Surrogate-model predictions

Formula & Theory & Remark & Work of separation [J/m²] \\
\hline
Fm-3m MgS (100) deposited on Fm-3m BaF$_2$ (110) & estimated r2SCAN+rVV10 & - & 0.5 \\
Fm-3m Cu(100) on Cmcm La3TaO7(110) & estimated r2SCAN+rVV10 & this method failed a lab check: work of separation & 1 \\
Pnma LaCrO3(001) on Pnma YAlO3(001) & estimated r2SCAN+rVV10 & - & 3.5 \\
Pm-3m LuPd (111) deposited on I4/mmm VNi$_3$ (001) & estimated r2SCAN+rVV10 & - & 3.5 \\
Pbcn MgTe2O5(001) on F-43m CdS(110) & estimated r2SCAN+rVV10 & - & 0.4 \\
Pm-3m HfRu(110) on Im-3m Ta(110) & estimated r2SCAN+rVV10 & - & 5.5 \\
Pm-3m ScAl$_3$ (111) deposited on Im-3m Na (110) & estimated r2SCAN+rVV10 & - & 1 \\
P63/mmc Hf(0001) on Pa-3 PdAs2(111) & estimated r2SCAN+rVV10 & - & 3.7 \\
I4$_1$/amd Sn (101) deposited on Pnma Ca$_2$Sn (100) & estimated r2SCAN+rVV10 & this method failed a lab check: work of separation & 1.3 \\
Cmmm Nb$_5$B$_6$ (010) deposited on P4/nmm PrOBr (001) & estimated r2SCAN+rVV10 & this method failed a lab check: work of separation & 0.7 \\
P6$_3$/mmc Ti$_2$AlC (0001) deposited on Pnma YCuS$_2$ (100) & estimated r2SCAN+rVV10 & this method failed a lab check: work of separation & 2.2 \\
Pm-3m ScPd$_3$ (110) deposited on I-42d ZnGeAs$_2$ (110) & estimated r2SCAN+rVV10 & this method failed a lab check: work of separation & 2.5 \\